Estimates for ideal, clean interfaces

Tl₂PtCl₆(100) covered by PdCoO₂(011̄5); surrogate r2SCAN+rVV10 (remark: this method failed a lab check: work of separation); work of separation 1.06 J m-2
K₂Se₃(110) covered by WB(001); surrogate r2SCAN+rVV10 (remark: this method failed a lab check: work of separation); work of separation 0.97 J m-2
VN(100) covered by LaCu₂(0001); surrogate r2SCAN+rVV10; work of separation 1.8 J m-2
Ba₂BiSbO₆(101̄1) covered by Mg(0001); surrogate r2SCAN+rVV10 (remark: this method failed a lab check: work of separation); work of separation 1.1 J m-2